1. bilayer NiS2: ML-r²SCAN+rVV10 (remark: this method failed a lab check) separation work 0.448 J m-2
2. bilayer WRuSe4: ML-r²SCAN+rVV10 (remark: this method failed a lab check) separation work 0.350 J m-2
3. bilayer BiAt3: ML-r²SCAN+rVV10 (remark: this method failed a lab check) separation work 0.211 J m-2
4. bilayer ScAgH2S6: ML-r²SCAN+rVV10 (remark: this method failed a lab check) separation work 0.272 J m-2
5. bilayer Ca(OH)2: ML-r²SCAN+rVV10 (remark: this method failed a lab check) separation work 0.461 J m-2
6. bilayer Nb3SI7: ML-r²SCAN+rVV10 (remark: this method failed a lab check) separation work 0.256 J m-2
7. bilayer Ta3Te4: ML-r²SCAN+rVV10 (remark: this method failed a lab check) separation work 0.391 J m-2
8. bilayer CdAsSe3: ML-r²SCAN+rVV10 (remark: this method failed a lab check) separation work 0.266 J m-2
9. bilayer CoTe2Br2: ML-r²SCAN+rVV10 (remark: this method failed a lab check) separation work 0.274 J m-2
10. bilayer Pd2TlS3: ML-r²SCAN+rVV10 (remark: this method failed a lab check) separation work 0.501 J m-2
11. bilayer GeS: ML-r²SCAN+rVV10 (remark: this method failed a lab check) separation work 0.461 J m-2
12. bilayer AsS2: ML-r²SCAN+rVV10 (remark: this method failed a lab check) separation work 0.286 J m-2
13. bilayer Ni5P2S4: ML-r²SCAN+rVV10 (remark: this method failed a lab check) separation work 0.430 J m-2
14. bilayer ZrTiSe4: ML-r²SCAN+rVV10 (remark: this method failed a lab check) separation work 0.310 J m-2
15. bilayer CdC4O2H4Cl2: ML-r²SCAN+rVV10 (remark: this method failed a lab check) separation work 0.287 J m-2
16. bilayer NbS2Br2: ML-r²SCAN+rVV10 (remark: this method failed a lab check) separation work 0.224 J m-2
17. bilayer ZrTaSe4: ML-r²SCAN+rVV10 (remark: this method failed a lab check) separation work 0.333 J m-2
18. bilayer CoLu2O3I2: ML-r²SCAN+rVV10 (remark: this method failed a lab check) separation work 0.297 J m-2
19. bilayer HgCl2(H2O)2: ML-r²SCAN+rVV10 (remark: this method failed a lab check) separation work 0.432 J m-2
20. bilayer Sb2Se3: ML-r²SCAN+rVV10 (remark: this method failed a lab check) separation work 0.302 J m-2
21. bilayer V2GeTe4: ML-r²SCAN+rVV10 (remark: this method failed a lab check) separation work 0.321 J m-2
22. bilayer Sb2SSe2: ML-r²SCAN+rVV10 (remark: this method failed a lab check) separation work 0.300 J m-2
23. bilayer Mg2Tl2Se5: ML-r²SCAN+rVV10 (remark: this method failed a lab check) separation work 0.284 J m-2
24. bilayer ZrCl3 (group 151): ML-r²SCAN+rVV10 (remark: this method failed a lab check) separation work 0.194 J m-2